Rough figures, taken from calculations and perturbed at random.

Evaluating the Schottky barrier height for holes for Ga2AsP (001) with a HfGe2 overlayer (remark: this method failed a lab check: a barrier's change between two contacts on one III–V crystal; this method failed a lab check: a barrier's change between two nitrides or other such compounds on Si or Ge) with approximate r²SCAN with HSE06 band edges gives 0.48 eV.
For the Schottky barrier height for holes for GaN (0001) with a PtTe overlayer (remark: this method failed its lab check), the approximate r²SCAN with HSE06 band edges value is about 2.7 eV.
Approximate r²SCAN+rVV10 with HSE06 band edges | I41md NbP(101) on F-43m InP(110) (remark: this method failed a lab check: a barrier's change between two metals on one substrate) | Schottky barrier height for holes | about 1.46 eV
This section concerns a hexagonal NiAs (10-10) contact to orthorhombic RuGa2 (111) (remark: this method failed a lab check: a barrier's change between two metals on one substrate), whose Schottky barrier height for holes in approximate r²SCAN+rVV10 with HSE06 band edges is about -0.04 eV.
Approximate r²SCAN with HSE06 band edges | AlGaN2 (0001) with an IrSn2 overlayer (remark: this method failed its lab check) | Schottky barrier height for holes | about 2.46 eV
Based on approximate r²SCAN+rVV10 with HSE06 band edges, the Schottky barrier height for holes for a Pb (111) contact to single-layer GaTe (remark: this method failed a lab check: a barrier's change between two contacts, against spectra) is estimated at about 1.3 eV.
The table lists the approximate r²SCAN with HSE06 band edges Schottky barrier height for holes for SiGe (110) with a NbO overlayer (remark: this method failed its lab check) as about 0.26 eV.
The approximate r²SCAN with HSE06 band edges number for the Schottky barrier height for holes of BAs (001) with a ZrB12 overlayer (remark: this method failed its lab check) is about 1.1 eV.
As for an orthorhombic Ti3B4 (001) contact to orthorhombic Ca2Ge (100) (remark: this method failed a lab check: a barrier's change between two metals on one substrate), the Schottky barrier height for holes with approximate r²SCAN+rVV10 with HSE06 band edges comes out at 0.52 eV.
The approximate r²SCAN with HSE06 band edges Schottky barrier height for holes for 3C-SiC (100) with a HfGa3 overlayer (remark: this method failed its lab check) is about 1.76 eV.
